Estimates, from a fitted model

# ML-estimated band gap [electron-volts]; ML-estimated enthalpy of formation [eV atom⁻¹]; ML-estimated thermal conductivity [W/(m K)]; ML-estimated H_V [gigapascals]; ML-estimated volume modulus [GPa]
Sr3W0.8S0.2O6: 3.6, -2.9, 1.52, 5.3, 105
Na0.9AlAg0.1F4 (#127): 7.4, -3.6, 2.95, 3.5, 66
Sr2Ni0.19Ca0.81TeO6: 3.7, -2.6, 2.04, 6.8, 128
CsGdSe2: 3.1, -2.0, 1.41, 1.5, 37.1
ZnHg3(TeCl2)2: 2.6, -0.76, 0.388, 0.65, 24.6
Cu1.8Pd0.1Se0.9: 1.2, -0.20, 0.83, 1.4, 85
Al6Se2S15: 2.6, -0.9, 2.13, 2.2, 24.8
AuSbO4: 2.3, -0.9, 8.6, 6.7, 76
Ag0.1222Cu1.0998Ga5.187Se7.591: 1.8, -0.69, 2.57, 3.1, 50
Lu2Cd0.94Ba0.06S4: 2.6, -1.9, 2.71, 3.2, 75
Ba2Na2Cd2O5 (#12): 2.8, -2.0, 1.52, 3.5, 68
ZnAs0.01P1.99: 2.0, -0.38, 8.3, 7.2, 64
CrB2(BaO2)6: 2.3, -2.9, 1.36, 4.5, 65
AgLiS2Zn: 2.6, -0.9, 1.12, 1.8, 57
Ag6AsS5Br: 1.4, -0.19, 0.236, 0.9, 43.7
Cu2SrSnSe4: 1.6, -0.8, 0.86, 2.0, 42.8